Approximate values: calculated results with some random noise added.

For I4/mmm TiAl3(001) on Cmce Bi2TeO6(010) (remark: this method failed a lab check: a barrier's change between two metals on one substrate), the electron Schottky barrier at the approximate r2SCAN+rVV10 with HSE06 band edges level of theory is about 0.8 eV.
The electron Schottky barrier that approximate r2SCAN+rVV10 with HSE06 band edges assigns to TiW (111) [Fd-3m] [bcc (111)] on top of KNdTe2 (0001) [R-3m] (remark: this method failed a lab check: a barrier's change between two metals on one substrate; 4f levels left out) is about 0.20 eV.
The predicted conduction band step from InGaP2 to B2O3 for an a-B2O3/InGaP2 gate stack (remark: a learned potential made the glass; this method failed its lab check), using approximate r2SCAN with hybrid band edges, is 4.4 eV.
In the case of Fe3Ge on 6H-SiC(000-1) (remark: this method failed its lab check), the electron Schottky barrier from approximate r2SCAN with HSE06 band edges is 0.7 eV.
The electron Schottky barrier obtained with approximate r2SCAN with HSE06 band edges for aluminum nitride (000-1) with an YGa2 overlayer (remark: this method failed its lab check) is 1.98 eV.
Approximate r2SCAN+rVV10 with HSE06 band edges | the AuIn2 (111)/tin selenide monolayer contact (remark: this method failed a lab check: a barrier's change between two contacts, against spectra) | electron Schottky barrier | 0.8 eV
This section concerns amorphous Zr0.7Tm0.3O1.85 on 4H-SiC (remark: a learned potential made the glass; this method failed a lab check: barrier for electrons; 4f levels left out), whose conduction band step from 4H-SiC to Zr0.7Tm0.3O1.85 in approximate r2SCAN with hybrid band edges is about 0.23 eV.
We report the approximate r2SCAN with HSE06 band edges electron Schottky barrier for AlGaSb2 (001) with a Rh2Sb overlayer (remark: this method failed its lab check) as 0.63 eV.
With approximate r2SCAN with HSE06 band edges, the electron Schottky barrier for diamond (111) with a titanium monosilicide overlayer (remark: this method failed its lab check) is about 3.84 eV.
Property: electron Schottky barrier; system: cadmium telluride (001) with a lanthanum monosulfide overlayer (remark: this method failed its lab check); approximate r2SCAN with HSE06 band edges value: about 0.4 eV.
The entry for an a-Y0.6Mg0.4O0.79N0.34/4H-SiC gate stack (remark: a learned potential made the glass; this method failed a lab check: barrier for electrons) records the approximate r2SCAN with hybrid band edges conduction band step from 4H-SiC to Y0.6Mg0.4O0.79N0.34 as about -0.29 eV.
